Formula  Space group  Method  Formation energy [eV/atom]
CaTiBeTe4  Ibam  ML-r2SCAN  -0.9
Cs4 F4 Np4 Se7 Te1  Fd-3  ML-r2SCAN+rVV10  -2.3
F1 Gd1 O4 S1  Pnma  ML-r2SCAN  -2.7
Cs8NbCr3O16  P-1  ML-r2SCAN+U  -2.1